A fitted model's guesses for real and hypothetical materials (not calculations).

ML-r2SCAN+rVV10 run on CuAu(101)–SiO2(110) (rutile structure) interface (remark: this method failed a lab check) finished: work of adhesion (at most twice the metal's surface energy) = 0.74 J/m²
ML-r2SCAN+rVV10 run on W(110)–BeO(11−20) (wurtzite type) interface (remark: this method failed a lab check) finished: work of adhesion (at most twice the metal's surface energy) = 1.11 J/m²